ZnCrFe$_7$Mo$_7$Pt$_{16}$ (P1); ML-r2SCAN; absorptive part ε$_2$ of the interband dielectric function averaged from 800 to 2500 nm: 57.7